Compound	Space group	Method	Minimum direct energy gap less the fundamental gap with the dielectric-dependent hybrid DD-r²SCANH [eV]
NbPtVO6	P21212	ML-DD-r2SCANH with spin-orbit coupling	0.04
Fe2SbPO8	Pmm2	ML-DD-r2SCANH with spin-orbit coupling	0.04